ML-r2SCAN predicts that Rb2LiAlF6 in R-3m has a shear modulus G of 25 GPa.